Estimates for ideal, clean interfaces

P63/mmc LiNbO2(0001) on P42/ncm AuBr(001) by ML-estimated r2SCAN+rVV10 -> W_sep 0.65 J/m^2
calcium oxide (001) (rock salt structure)/vanadium(110) interface by ML-estimated r2SCAN+rVV10 (remark: this method failed a lab check: a work of adhesion's change between two substrates) -> W_sep 1.22 J/m^2
Hf₃Te₂(001)/lanthanum hafnate (110) interface by ML-estimated r2SCAN+rVV10 (remark: this method failed a lab check: work of separation) -> W_sep 0.33 J/m^2
iridium(110)/tantalum disilicide (101̄0) interface by ML-estimated r2SCAN+rVV10 -> W_sep 6.09 J/m^2
TbMg(110)/disilicon dinitride oxide (110) interface by ML-estimated r2SCAN+rVV10 (remark: this method failed a lab check: work of separation) -> W_sep 2.62 J/m^2
P63/mmc Ru(10-10) on Fm-3m PbSe(100) by ML-estimated r2SCAN+rVV10 (remark: this method failed a lab check: work of separation) -> W_sep 2.21 J/m^2
barium zinc oxysulfide (010)/tetragonal germanium dioxide (110) interface by ML-estimated r2SCAN+rVV10 -> W_sep 1.3 J/m^2
VRh₃(111)/Ti₂GaN(0001) interface by ML-estimated r2SCAN+rVV10 -> W_sep 5.54 J/m^2
PtCoO₂(0001)/MnPd(001) interface by ML-estimated r2SCAN+rVV10 -> W_sep 5.45 J/m^2
Hf₃AlN(001)/magnesium metagermanate (111̄) interface by ML-estimated r2SCAN+rVV10 (remark: this method failed a lab check: work of separation) -> W_sep 2.29 J/m^2
4H silicon carbide (0001)B/vanadium pentoxide (001) interface by ML-estimated r2SCAN+rVV10 -> W_sep 1.56 J/m^2
C2/m NbAs2(20-1) on P-3m1 CaMg2N2(0001) by ML-estimated r2SCAN+rVV10 (remark: this method failed a lab check: work of separation) -> W_sep 1.02 J/m^2